- NiPa2O6 [Pbcn], Ni migration by the vacancy mechanism, charge: 2, path: the easiest: ML-HSE06 on a learned potential's paths diffusion barrier 1.8 eV
- TiGa$_{3}$/O-terminated diamond(110): ML-r²SCAN with HSE06 band edges (remark: this method failed a lab check) n-SBH 3.2 eV